# Learned estimates of DFT results for known or invented materials (not first-principles results)

ML-r²SCAN+U run on Cu2Ti5O11 [C2/m] finished: electron effective mass m* = 3.8 m₀